Predictions of a model fitted to DFT (not simulated directly).

Crystal & Space group & Method & Solar absorptance α_s (opaque) [%] \\
\hline
Al2FeGe & Pmc21 & ML-r2SCAN & 45 \\
Cu3PtY4 & Pmm2 & ML-r2SCAN & 38 \\
AuBa4CuNi2 & P4/mmm & ML-r2SCAN & 49 \\
CeCu6O8Br & Fm-3m & ML-r2SCAN & 72 \\
AlRh2Y & P4/mmm & ML-r2SCAN & 44 \\
Cu2PtSe4 & Imma & ML-r2SCAN & 51 \\
YbP (ytterbium(III) phosphide) & Pnma & ML-r2SCAN & 62 \\
Ca2PtIn3 & P63/mmc & ML-r2SCAN & 41 \\